Surrogate-model predictions

surrogate r2SCAN+rVV10 predicts that cubic HoTl(100) on top of cubic Li$_2$S(110) (remark: this method failed a lab check: work of separation) has a work of separation (WoS) of 0.99 J m-2. surrogate r2SCAN+rVV10 predicts that rhombohedral Y$_2$C(10$\bar{1}$4) on top of cubic CoAl(100) has a work of separation (WoS) of 3.67 J m-2. surrogate r2SCAN+rVV10 gives cubic Co$_2$FeAl(111) on top of rhombohedral RbHoSe$_2$(0001) (remark: this method failed a lab check: work of separation) a work of separation (WoS) of 0.39 J m-2. surrogate r2SCAN+rVV10 predicts that the MnP-type IrSi(011)–Pt$_3$Sn(111) interface (remark: this method has passed no lab check, and failed one on pairs that react) has an interfacial cleavage energy of 3.01 J m-2. surrogate r2SCAN+rVV10 gives the rock salt-type TaC(110)–Ir(001) interface (remark: this method has passed no lab check, and failed one on pairs that react) an interfacial cleavage energy of 5.76 J m-2. surrogate r2SCAN+rVV10 predicts that cubic C(111) on top of rhombohedral RbLuS$_2$(10$\bar{1}$4) has a work of separation (WoS) of 1.46 J m-2. surrogate r2SCAN+rVV10 predicts that tetragonal InGaAs$_2$(100) [zincblende (110)] on top of orthorhombic FeAs$_2$(101) has a work of separation (WoS) of 1.3 J m-2. surrogate r2SCAN+rVV10 predicts that P-6m2 InSe(0001) on P213 RuSi(100) has a work of separation (WoS) of 0.8 J m-2.